Calculated results with some random noise added

monoclinic HfO2, oxygen–hafnium divacancy by approximate HSE06 hybrid DFT (remark: the host may rearrange around v_Hf–v_O(0)) → transition level ε(0/2-) measured down from the CBM 3.87 eV